(In,Al)Ox-inserted amorphous SiO₂/HfO₂ (inserted cations: 75% In, 25% Al)
functional: ML-DFT-r2SCAN
remark: a learned potential made the glass; this method failed a lab check; the HfO2 is largely crystalline
ΔVT: -0.096 V

Ir(111) on Ti-ended Ti2SC(0001) (211 MAX structure)
functional: ML-r2SCAN+rVV10
remark: this method failed a lab check
work of separation W_sep: 6.02 J/m2

triclinic SrZnTi₂O₆ (P-1, No. 2), T = 300 K
functional: ML-DFT-r2SCAN
phonon thermal conductivity of the isotopically pure crystal: 3.3 W m⁻¹ K⁻¹

Li in the Ag matrix (T = 600 K)
functional: ML-DFT-r2SCAN
free energy of solute segregation to grain boundaries: -0.09 eV

amorphous SiO₂/BeSn interface
functional: ML-DFT-r2SCAN
remark: a learned potential made the glass
unrelaxed work of adhesion: 0.40 J/m2

TiO₂ (110) (P4₂/mnm) on a tetragonal AuBr (001) substrate, fit 2
functional: ML-r2SCAN+rVV10 with HSE06 band edges
VBM of TiO₂ relative to AuBr: -2.23 eV

LaPt2GeBi (P4/nmm)
functional: ML-DFT-r2SCAN
ħω_p: 4.14 eV

HgCdSi2N4 (I-4), interstitial Br
functional: an ML model of the study of a defect (r2SCAN, against HSE06's band edges, with one trapped carrier's self-interaction removed)
remark: further charges may be stable
defect formation energy at mid-gap under the most favorable growth conditions: 6.78 eV

KNbO3/BaZrO3 on Sr0.5Pb0.5Hf0.75Sn0.25O3(001)
functional: an ML model of a dielectric-dependent hybrid+SOC
remark: this method failed a lab check
CBM of BaZrO₃ relative to KNbO₃: 2.05 eV

Ta(110) on CaTiO3(001) (orthorhombic perovskite structure)
functional: ML-r2SCAN+rVV10 with HSE06 band edges
n-type barrier height: -0.01 eV

trigonal Mn₂Rh₄N (P-3m1, No. 164), (01-11) face
functional: ML-DFT-r2SCAN
surface energy σ: 2.04 J/m2

hexagonal Hf (0001)/cubic K₂S (111) interface
functional: ML-r2SCAN+rVV10 with HSE06 band edges
remark: this method failed a lab check
n-type barrier height: 0.56 eV

tetragonal BaAg₂Si₂ (I4/mmm, No. 139)
functional: ML-DFT-r2SCAN
ħω_p: 5.05 eV

tetragonal ThMnCoPtAu₂ (P4/mmm, No. 123), (001) face
functional: ML-DFT-r2SCAN
E_vac − EF: 4.48 eV

orthorhombic MgRh₂Al₁₀ (Cmcm, No. 63), (010) face
functional: ML-DFT-r2SCAN
surface energy σ: 1.21 J/m2

monoclinic Ba₃Ca₁₁Ni₂Te₁₄O₅₀ (P2₁/m, No. 11)
functional: ML-DFT-r2SCAN
hole effective mass: 8.2 m₀

SrGeO3/Sr0.5Pb0.5TiO3 on La0.5Y0.5ScO3(001)
functional: an ML model of a dielectric-dependent hybrid+SOC
remark: this method failed a lab check
CBM of Sr₀.₅Pb₀.₅TiO₃ relative to SrGeO₃: 1.26 eV

orthorhombic Sr₂CaZn₂ (Immm, No. 71)
functional: ML-DFT-r2SCAN
predicted band gap: 0.00 eV

tetragonal HgZnS₂ (P-4m2, No. 115), Cr-for-Zn substitution
functional: ML-r2SCAN with HSE06 band edges
remark: further charges may be stable
donor level (1+/0) above Ev: 0.95 eV

Cmcm FeAl6(100) on P-4m2 AlInP2(001) [zincblende (100)]
functional: ML-r2SCAN+rVV10 with HSE06 band edges
remark: this method failed a lab check
n-type barrier height: 1.07 eV

trigonal Tm₂O₂S (0001) on top of rhombohedral KTbS₂ (10-11)
functional: ML-r2SCAN+rVV10
remark: this method failed a lab check
work of separation W_sep: 0.49 J/m2

glassy Sr₀.₆₅La₀.₂₁Ta₀.₁₄O₀.₅₃N₀.₅₃
functional: ML-r2SCAN+rVV10
remark: a learned potential made the glass
modulus of elasticity: 52.8 GPa

I41/amd HfSiO4(101) on Fm-3m SrTe(100), fit 2
functional: ML-r2SCAN+rVV10 with HSE06 band edges
VBM of HfSiO₄ relative to SrTe: -3.50 eV

triclinic ZrMo₆O₂₀ (P-1, No. 2)
functional: ML-r2SCAN+U and HSE06
high-frequency dielectric constant: 4.64